Estimated by a model fitted to DFT

{"compound": "Pm-3m SmRh(111) on Fm-3m Rb2O(111)", "method": "estimated r²SCAN+rVV10", "remark": "this method failed a lab check: work of separation", "ideal work of separation (W_sep) [J m⁻²]": 1.52}
{"compound": "Pm-3m Pd3Sn(100) on Fm-3m Ba2MgWO6(100)", "method": "estimated r²SCAN+rVV10", "remark": "this method failed a lab check: work of separation", "ideal work of separation (W_sep) [J m⁻²]": 1.62}
{"compound": "HfB12(111)/YIr2(111) interface", "method": "estimated r²SCAN+rVV10", "ideal work of separation (W_sep) [J m⁻²]": 5.61}
{"compound": "ScPd3(110)/WTe2(001) interface", "method": "estimated r²SCAN+rVV10", "ideal work of separation (W_sep) [J m⁻²]": 1.46}
{"compound": "PbS(110)/SrP(10-10) interface", "method": "estimated r²SCAN+rVV10", "ideal work of separation (W_sep) [J m⁻²]": 1}
{"compound": "LiTl(111)/Mo5Si3(101) interface", "method": "estimated r²SCAN+rVV10", "ideal work of separation (W_sep) [J m⁻²]": 2.06}
{"compound": "LaSb(100)/Ta3Al2C(100) interface", "method": "estimated r²SCAN+rVV10", "ideal work of separation (W_sep) [J m⁻²]": 2.06}
{"compound": "hexagonal GaN(10-10)/RbI(100) interface", "method": "estimated r²SCAN+rVV10", "ideal work of separation (W_sep) [J m⁻²]": 0.7}
{"compound": "Li(110)/Ca2AsI(10-11) interface", "method": "estimated r²SCAN+rVV10", "remark": "this method failed a lab check: work of separation", "ideal work of separation (W_sep) [J m⁻²]": 0.62}
{"compound": "MoP(10-11)/KN3(100) interface", "method": "estimated r²SCAN+rVV10", "remark": "this method failed a lab check: work of separation", "ideal work of separation (W_sep) [J m⁻²]": 0.98}
{"compound": "I4/m Ti4O5(100) on Fm-3m K2S(111)", "method": "estimated r²SCAN+rVV10", "remark": "this method failed a lab check: work of separation", "ideal work of separation (W_sep) [J m⁻²]": 0.54}
{"compound": "P63/mmc NiSb(10-10) on Pbca HfO2(011)", "method": "estimated r²SCAN+rVV10", "remark": "this method failed a lab check: work of separation", "ideal work of separation (W_sep) [J m⁻²]": 0.7}
{"compound": "Sr3SnO(100)/Cu2GeTe3(010) interface", "method": "estimated r²SCAN+rVV10", "ideal work of separation (W_sep) [J m⁻²]": 1.64}
{"compound": "Li(110)/Ti-terminated CaTiO3(010)", "method": "estimated r²SCAN+rVV10", "remark": "this method failed a lab check: a work of adhesion's change between two substrates", "separation work [J m⁻²]": 1.91}
{"compound": "Pt(111)/Ni3N(11-21) interface", "method": "estimated r²SCAN+rVV10", "ideal work of separation (W_sep) [J m⁻²]": 3.84}
{"compound": "YSe(100)/tetragonal BaTiO3(100) interface", "method": "estimated r²SCAN+rVV10", "remark": "this method failed a lab check: work of separation", "ideal work of separation (W_sep) [J m⁻²]": 2.64}